{"formula": "P4/mmm NbRu(101) on P4/nmm BaHfN2(001), fit 2", "xc": "ML-r²SCAN+rVV10", "remark": "this method failed a lab check", "work per unit area to separate the interface into two free surfaces [J/m²]": 1.39}